Compound & Symmetry & System & Theory & Result \\
\hline
cubic Hg3S2Cl2 (100) on a tetragonal tin dioxide (100) substrate, lattice match 2 & - & - & ML-r2SCAN+rVV10 with HSE06 band edges & valence band offset of Hg3S2Cl2 with respect to SnO2 1.08 eV \\
CaGa4O7 & P63/m & at 300 K & ML-r2SCAN meta-GGA & isotopically pure lattice thermal conductivity 6.9 W/m·K \\